Neither calculated nor measured, every value below is a machine-learned model's estimate of what the named method would find. Some random noise has been added.

This section concerns the Zn_Ge-Cl_Ge complex in germanium, whose E_b for neutral defects (positive means attraction) in surrogate HSE06 hybrid DFT is 1.42 eV.
For a vacancy decorated with three Ga on adjacent substitutional sites in diamond cubic Si with a single Li interstitial attached, we find the surrogate HSE06 hybrid DFT incremental binding energy (separate cluster and interstitial minus the combined complex, all neutral) to be 1.0 eV.
[surrogate HSE06 hybrid DFT] The pairing energy (isolated defects minus complex) for neutral pair from neutral constituents for a substitutional Bi atom neighboring Na in an interstitial position in Ge is 0.35 eV.
Applied to the S–C complex (S_Si–C_Ge) in zinc blende SiGe (ordered alloy), surrogate HSE06 hybrid DFT gives the pair binding energy for neutral defects (positive = bound) as about 1.1 eV.
Going by surrogate HSE06 hybrid DFT, the binding energy (positive = bound) for neutral pair from neutral constituents for an interstitial sulfur atom paired with an interstitial aluminum atom in zinc-blende Si<sub>0.5</sub>Ge<sub>0.5</sub> (F-43m, an ordered alloy) should be 1.55 eV.
The capture energy (drop in energy on adding one neutral interstitial to the neutral cluster) obtained with surrogate HSE06 hybrid DFT for the dopant-decorated vacancy S4V in diamond cubic silicon after capturing Zn at an interstitial site is 0.8 eV.
For a system consisting of a single Zr interstitial added to a vacancy whose nearest neighbours include four Ga in diamond cubic Si (Fd-3m) (remark: all defects neutral), the surrogate HSE06 hybrid DFT stepwise interstitial binding energy is 2.24 eV.
When substitutional Na neighboring Li in an interstitial position in Si is treated with surrogate HSE06 hybrid DFT, the binding energy (positive if they attract) (between neutral defects) is 1.73 eV.
For reference, the surrogate HSE06 hybrid DFT interstitial trapping energy (energy before capture minus energy after, neutral charge states throughout) for the vacancy-centred InV cluster in diamond-cubic Ge (Fd-3m) after capturing one Na atom in an interstitial position is about 1.7 eV.
The surrogate HSE06 hybrid DFT binding energy of the complex for neutral pair from neutral constituents (positive if bound) for a nearest-neighbor Bᵢ–In_{Si} pair in zinc-blende SiGe (an ordered alloy) is 1.14 eV.
Using surrogate HSE06 hybrid DFT, we find that the binding energy (positive if they attract) (between neutral defects) for the molybdenum interstitial paired with a substitutional beryllium impurity (Mo_i–Be_Si) in Si is about 2.6 eV.
In the surrogate HSE06 hybrid DFT description of a Be substitutional next to an interstitial Cr atom in Si-I, the E$_b$ (neutral defects, positive if bound) is 2.5 eV.
For the interstitial detachment energy (cost of moving the added interstitial far from the cluster, all species neutral) for interstitial N attached to the dopant-decorated vacancy Bi4V in Si-I, the surrogate HSE06 hybrid DFT value is 0.8 eV.
Within the surrogate HSE06 hybrid DFT approximation, the Eb (neutral pair from neutral constituents, positive means attraction) for an O_{Si}-Znᵢ pair in zincblende GeSi (ordered alloy phase) takes the value 2.79 eV.
